Surrogate-model predictions

## β-Ga2O3 (C2/m, No. 12), vanadium in an interstitial position neighboring W on the Ga site
estimated HSE06 hybrid DFT results
binding energy (positive if they attract) (W_Ga(0) + vanadium_i(+1) → W_Ga–vanadium_i(+1)): 0.55 eV

## α-quartz SiO2, Ca–As defect pair (Ca_{Si}–As_{Si})
surrogate HSE06 hybrid DFT results
binding energy (positive if they attract) (As_Si(+1) + Ca_Si(+1) → As_Si–Ca_Si(+2)): 0.39 eV

## bixbyite Sc2O3, interstitial Mn (Mn_{i}) diffusion, charge state +2
surrogate HSE06 hybrid DFT results
migration barrier: 1.01 eV

## monoclinic HfO2 (P21/c, No. 14), Ta–Se defect pair (Ta_{Hf}–Se_{O})
ML-estimated HSE06 hybrid DFT results
binding energy (positive if they attract) (Se_O(+4) + Ta_Hf(+1) → Se_O–Ta_Hf(+5)): -0.77 eV

## diamond cubic Si (Fd-3m), interstitial Co next to interstitial Cu
ML-predicted HSE06 hybrid DFT results
binding energy (positive if they attract) (Fermi level at mid-gap): -0.17 eV

## zinc blende GaP (F-43m, No. 216), vacancy–Ti defect pair (V_{Ga}–Ti_{Ga})
surrogate HSE06 hybrid DFT results
remark: shallow levels aren't counted
transition level above valence band (-2/-3): 1.86 eV

## hexagonal GaN, Ga–vacancy defect pair (Ga_{i}–V_{N})
ML-HSE06 hybrid DFT results
binding energy (positive if they attract) (v_N(+1) + Ga_i(+2) → v_N–Ga_i(+3)): 1.27 eV

## CuAu-type GaInAs2, Si–Fe defect pair (Si_{In}–Fe_{Ga}), modeled as an ordered alloy
ML-estimated HSE06 hybrid DFT results
binding energy (positive if they attract) (Fermi level at the conduction band's bottom): 0.31 eV

## fluorite-type CaF2, Ca-vacancy-assisted migration of Ca-site Mo, charge state +2
surrogate r2SCAN meta-GGA results
migration barrier: 2.99 eV

## rutile SnO2 (P42/mnm, No. 136), N–B defect pair (N_{i}–B_{Sn})
ML-predicted HSE06 hybrid DFT results
binding energy (positive if they attract) (Fermi level at the conduction band's bottom): 0.83 eV

## zinc blende SiC, F–P defect pair (F_{i}–P_{Si})
ML-predicted HSE06 hybrid DFT results
binding energy (positive if they attract) (P_Si(+1) + F_i(+1) → P_Si–F_i(+2)): -0.38 eV

## InGaZnO4 (P2/m), Sr on In's site next to a vacancy of Zn, an ordered alloy
ML-estimated HSE06 hybrid DFT results
binding energy (positive if they attract) (Sr_In(-1) + v_Zn(-2) → Sr_In–v_Zn(-3)): -0.5 eV

## zinc blende ZnS, vacancy–P defect pair (V_{S}–P_{Zn})
ML-HSE06 hybrid DFT results
remark: shallow levels aren't counted
transition level above valence band (+1/0): 2.08 eV

## wurtzite AlN, Re–C defect pair (Re_{Al}–C_{Al})
ML-predicted HSE06 hybrid DFT results
binding energy (positive if they attract) (C_Al(-3) + Re_Al(-1) → C_Al–Re_Al(-4)): 1.05 eV

## fcc Ag, Ag-vacancy-assisted migration of Ag-site Au
ML-predicted r2SCAN meta-GGA results
migration barrier: 0.83 eV

## zinc-blende InP (F-43m), N on P's site next to interstitial F
estimated HSE06 hybrid DFT results
remark: shallow levels aren't counted
transition level above valence band (+1/-1): 0.46 eV